## P42/nmc ZrO2(001) on P63/mmc MoSe2(0001)
ML-r2SCAN+rVV10 with HSE06 band edges results
valence offset (film less substrate): -3.40 eV

## cubic strontium fluoride (111) covered by tetragonal palladium(II) selenide (001)
ML-r2SCAN+rVV10 with HSE06 band edges results
valence offset (film less substrate): 4.27 eV

## orthorhombic Ba2PdF6 (100) covered by tetragonal PZT 50/50 (110) [perovskite (100)]
ML-r2SCAN+rVV10 with HSE06 band edges results
valence offset (film less substrate): 1.25 eV

## tetragonal Ca2ZnN2 (001) covered by monoclinic AlWO4 (20-1), lattice match 2
ML-r2SCAN+rVV10 with HSE06 band edges results
valence offset (film less substrate): -1.85 eV

## cubic barium telluride (100) covered by orthorhombic tantalum(V) nitride (110)
ML-r2SCAN+rVV10 with HSE06 band edges results
valence offset (film less substrate): -0.91 eV

## Pa-3 PtAs2(100) on I41/a HfGeO4(112)
ML-r2SCAN+rVV10 with HSE06 band edges results
valence offset (film less substrate): 2.85 eV

## hexagonal gallium nitride (10-10) covered by cubic lithium iodide (100)
ML-r2SCAN+rVV10 with HSE06 band edges results
valence offset (film less substrate): 0.02 eV

## tetragonal magnesium fluoride (110) covered by cubic lithium chloride (100)
ML-r2SCAN+rVV10 with HSE06 band edges results
valence offset (film less substrate): 3.02 eV

## cubic potassium zinc fluoride (100) covered by cubic calcium fluoride (111)
ML-r2SCAN+rVV10 with HSE06 band edges results
valence offset (film less substrate): -1.52 eV

## cubic calcium oxide (100) covered by trigonal CaCd2Sb2 (0001)
ML-r2SCAN+rVV10 with HSE06 band edges results
valence offset (film less substrate): 2.74 eV

## cubic indium phosphide (110) covered by hexagonal indium nitride (11-20)
ML-r2SCAN+rVV10 with HSE06 band edges results
valence offset (film less substrate): -0.54 eV

## 4H silicon carbide (0001)A covered by cubic sodium chloride (100)
ML-r2SCAN+rVV10 with HSE06 band edges results
valence offset (film less substrate): -3.48 eV